Surrogate-model predictions

Ca(001) on BiOCl(001) (matlockite structure) by ML-estimated r2SCAN+rVV10 (remark: this method failed a lab check: a work of adhesion's change between two substrates) => work of separation W_sep 0.82 J m⁻²